# Output of a DFT surrogate for known or invented materials

ML-r2SCAN gives largely disordered BeRh on amorphous ZrO2 with 2 O/nm² between them (remark: a learned potential made the glass) an unrelaxed work of adhesion of 3.6 J/m^2. ML-r2SCAN gives a crystalline Zr3Mo gate electrode on a-ZrO2 (remark: a learned potential made the glass) an unrelaxed work of adhesion of 4.1 J/m^2. ML-r2SCAN predicts that a Hf3Be gate electrode on a-ZrO2 (remark: a learned potential made the glass) has an unrelaxed work of adhesion of 4.4 J/m^2. ML-r2SCAN gives a Co3Nb gate electrode on a-ZrO2, with 7 interfacial O atoms per nm² (remark: a learned potential made the glass) an unrelaxed work of adhesion of 3.1 J/m^2.